Properties predicted by machine learning for known or invented materials (not simulated directly).

amorphous W₃₇Ni₂₆As₁₇B₂₀ (at.%) by ML-r²SCAN (remark: a learned potential made the glass) → formation energy 0.06 eV/atom
amorphous (ZrO₂)₀.₆₃(Bi₂O₃)₀.₁₉₉(Al₂O₃)₀.₁₇₁ by ML-r²SCAN+rVV10 (remark: a learned potential made the glass) → formation energy -2.91 eV/atom
amorphous (La₂O₃)₀.₈₆(Ta₂O₅)₀.₁₄ by ML-r²SCAN+rVV10 (remark: a learned potential made the glass) → formation energy -3.64 eV/atom
amorphous Ni88Ge12 oxynitride with 10% N by ML-r²SCAN+rVV10 (remark: a learned potential made the glass) → formation energy -1.32 eV/atom
amorphous B69Zn21Hf10 oxide by ML-r²SCAN+rVV10 (remark: a learned potential made the glass) → formation energy -2.51 eV/atom
amorphous (SiO₂)₀.₈₁₆(B₂O₃)₀.₁₁₇(ZrO₂)₀.₀₆₇ by ML-r²SCAN+rVV10 (remark: a learned potential made the glass) → formation energy -2.93 eV/atom
amorphous Si₀.₇₇Ca₀.₁₃B₀.₁O₀.₅₆N₀.₈₄ by ML-r²SCAN+rVV10 (remark: a learned potential made the glass) → formation energy -1.80 eV/atom
amorphous YO₀.₆₅₉N₀.₅₆₁ by ML-r²SCAN+rVV10 (remark: a learned potential made the glass) → formation energy -2.69 eV/atom
amorphous Ba51Si49 oxynitride with 31% N by ML-r²SCAN+rVV10 (remark: a learned potential made the glass) → formation energy -2.55 eV/atom
amorphous Si28Se70Te2 by ML-r²SCAN+rVV10 (remark: a learned potential made the glass) → formation energy -0.32 eV/atom
amorphous (Al₂O₃)₀.₃₆₁(SiO₂)₀.₅₁₇(SrO)₀.₁₂₂ by ML-r²SCAN+rVV10 (remark: a learned potential made the glass) → formation energy -3.13 eV/atom
amorphous (In₂O₃)₀.₃₂₅(SiO₂)₀.₄₃₇(ZnO)₀.₂₃₈ by ML-r²SCAN+rVV10 (remark: a learned potential made the glass) → formation energy -2.19 eV/atom
amorphous (In₂O₃)₀.₃₇₉(SiO₂)₀.₆₂₁ by ML-r²SCAN+rVV10 (remark: a learned potential made the glass) → formation energy -2.34 eV/atom
amorphous Co49Ta36B7Si8 by ML-r²SCAN (remark: a learned potential made the glass) → formation energy -0.10 eV/atom
amorphous Fe39B32Co17Cr12 by ML-r²SCAN (remark: a learned potential made the glass) → formation energy 0.01 eV/atom
amorphous (La₂O₃)₀.₃₀₁(Ta₂O₅)₀.₂₅₂(HfO₂)₀.₃₇₄(Lu₂O₃)₀.₀₇₃ by ML-r²SCAN+rVV10 (remark: a learned potential made the glass) → formation energy -3.56 eV/atom
amorphous Ag81Si19 oxide by ML-r²SCAN+rVV10 (remark: a learned potential made the glass) → formation energy -1.20 eV/atom
amorphous O50B24H16N10 at 2.426 g/cm³ by ML-r²SCAN+rVV10 (remark: a learned potential made the glass) → formation energy -1.60 eV/atom
amorphous Co₇₁Fe₁₄Y₁₀Zr₅ (at.%) by ML-r²SCAN (remark: a learned potential made the glass) → formation energy 0.01 eV/atom
amorphous C₈₀H₂₀ (ρ = 2.063 g/cm³) by ML-r²SCAN+rVV10 (remark: a learned potential made the glass) → formation energy 0.38 eV/atom
amorphous Sn51Mg31Sb18 oxide by ML-r²SCAN+rVV10 (remark: a learned potential made the glass) → formation energy -2.01 eV/atom
amorphous (Y₂O₃)₀.₆₅₃(SiO₂)₀.₃₄₇ by ML-r²SCAN+rVV10 (remark: a learned potential made the glass) → formation energy -3.68 eV/atom
amorphous Sb₈Se₁₁S₈₁ (at.%) by ML-r²SCAN+rVV10 (remark: a learned potential made the glass) → formation energy 0.06 eV/atom
amorphous (Ta₂O₅)₀.₃₈₉(Bi₂O₃)₀.₁₉₈(TiO₂)₀.₂₂₂(HfO₂)₀.₁₉ by ML-r²SCAN+rVV10 (remark: a learned potential made the glass) → formation energy -2.83 eV/atom